Machine-learned estimates follow: all values approximate what the named method would give, and none is a calculation or measurement. Some random noise has been added.

Next is an overlayer of Au(111) on rhombohedral trifluoride-type AlF3(01-12) with 2.1 atoms of Si per square nanometre at the buried interface (remark: this method failed a lab check: a work of adhesion's change between two substrates), where ML-estimated r2SCAN+rVV10 puts the relaxed separation work (lower of the values for leaving the impurity on the film or on the substrate) at 0.40 J/m2.
The entry for the Pt(111)/WO3(010) (monoclinic tungsten trioxide structure) stack with a sheet density of 5.4e14 Ti atoms per cm² between the layers (remark: not checked against measurements) records the ML-estimated r2SCAN interfacial work of separation (both surfaces relaxed, impurity retained by the one that binds it more strongly) as 1.8 J/m2.
With exchange and correlation described by ML-estimated r2SCAN, the relaxed separation work for Nb(110) on Ta-ended Ta2B(001) (CuAl2 structure) with 7.5 atoms of Mg per square nanometre where the two meet (remark: not checked against measurements) is 1.81 J/m2.
ML-estimated r2SCAN+rVV10 | B-ended TiB2(0001) (aluminium diboride structure) covered first with O at 3/4 monolayer coverage and then with Li(110) (remark: this method has passed no lab check, and failed one on pairs that react) | work of separation (relaxed, with the impurity staying on whichever surface gives the lower energy) | 0.5 J/m²
What does ML-estimated r2SCAN+rVV10 give for the relaxed separation work (lower of the values for leaving the impurity on the film or on the substrate) of the Pd(111)/CrB-type VB(111) boundary decorated with an amount of C equivalent to 0.44 ML (remark: this method has passed no lab check, and failed one on pairs that react)? about 3.5 J/m².
ML-estimated r2SCAN+rVV10 | a layer of Pd(111) on a substrate of ζ-Fe2N-type Mo2C(111) with Si at a coverage of 1/2 ML sandwiched between them (remark: this method has passed no lab check, and failed one on pairs that react) | interfacial work of separation (both surfaces relaxed, impurity retained by the one that binds it more strongly) | 3.09 J/m²
Checked the ML-estimated r2SCAN+rVV10 work of separation (relaxed, with the impurity staying on whichever surface gives the lower energy) for the Ag(001)-on-Sc2O3(110) (bixbyite structure) interface carrying 5.9 atoms of Ti per square nanometre (remark: this method failed a lab check: a work of adhesion's change between two substrates) and got about 2.73 J/m².
What does ML-estimated r2SCAN+rVV10 give for the relaxed work of separation of Cu(111) on paratellurite-type TeO2(101) with B impurities at 5.8e14 cm⁻² between them (remark: this method failed a lab check: a work of adhesion's change between two substrates)? 0.50 J/m².
The ML-estimated r2SCAN functional places the relaxed work of separation (impurity left on the energetically preferred surface) for Y(0001) in contact with β-YF3-type YF3(010) across an interface containing 0.90 ML of B (remark: not checked against measurements) at 0.88 J/m2.
Property: work of adhesion (energy per area to part the interface into relaxed surfaces, leaving the impurity where the energy is lower); system: Ti-ended tetragonal perovskite-type PbTiO3(100) covered first with 4.6e14 atoms/cm² of Ti and then with Co(0001) (remark: not checked against measurements); ML-estimated r2SCAN value: 2.7 J/m².
We report the ML-estimated r2SCAN+rVV10 work of separation after relaxation for CuAu(101) bonded to NaF(001) (rock salt structure) with H impurities at 9.6e14 cm⁻² in between (remark: this method failed a lab check: a work of adhesion's change between two substrates) as 0.3 J/m².
Going by ML-estimated r2SCAN+rVV10, the relaxed work of separation (cost per unit area of detaching the film, with the impurity on the more favourable face) for the interface between Bi(0001) and baddeleyite-type ZrO2(001) containing 9.3e14 H atoms per square centimetre (remark: this method failed a lab check: a work of adhesion's change between two substrates) should be 0.18 J/m².
The relaxed work of separation (impurity left on the energetically preferred surface) obtained with ML-estimated r2SCAN+rVV10 for Rh(111) on β-NaFeO2-type LiGaO2(010) with 11.2 atoms/nm² of Si trapped beneath the film (remark: this method failed a lab check: a work of adhesion's change between two substrates) is 1.48 J/m2.
Turning to the K(110)/Ti-ended 211 MAX-type Ti2AlN(0001) junction incorporating a sheet density of 7.8e14 Cl atoms per cm² (remark: not checked against measurements), the ML-estimated r2SCAN work of separation amounts to 0.3 J/m².
